Estimated by a model fitted to DFT

One In atom in place of a host Zr atom and the Na-on-Hf substitution side by side in HfZrO4 in Pc (an ordered alloy) was studied in estimated HSE06, where its binding energy (positive if they attract) (In_Zr(0) + Na_Hf(+1) → In_Zr–Na_Hf(+1)) equals 0.72 eV.

Within surrogate HSE06, the Lu_Si substitutional defect in the first coordination shell of In at a site normally held by Zr in zircon (ZrSiO4) is found to have a binding energy (positive if they attract) (In_Zr(-1) + Lu_Si(0) → In_Zr–Lu_Si(-1)) of 0.34 eV.